Machine-learning estimates, not calculations

Task: estimate the ML-predicted r2SCAN+rVV10 result for Pnma SrRuO3(010) on I4/mcm Ta2B(001).
Answer: work of separation W_sep 6.57 J/m^2